ML estimates for real and hypothetical materials (not calculations)

Calculations on Y₅C₄ (C2/m, No. 12) with ML-r2SCAN yield a states at Fermi level of 0.352 per eV per atom.
With ML-r2SCAN, we obtain for Ni₃Zn₂Ge₃ (R3m, No. 160) a states at Fermi level of 0.373 per eV per atom.
Calculations on Sc₃CrInRh₃S₈ (P6₃/mmc, No. 194) with ML-r2SCAN yield a states at Fermi level of 0.283 per eV per atom.
Calculations on Ti₁₅Ni₂Rh₁₂Au (P1̄, No. 2) with ML-r2SCAN yield a states at Fermi level of 0.78 per eV per atom.